Machine-learning estimates for real and hypothetical materials:

We ran ML-r²SCAN+rVV10 with HSE06 band edges on the Ag(001)/rutile-type SiO2(110) interface and found that its φBn is 3.09 eV.
When the Pt(001)/rutile-type TiO2(101) interface is calculated with ML-r²SCAN+rVV10 with HSE06 band edges, the φBn is 0.95 eV.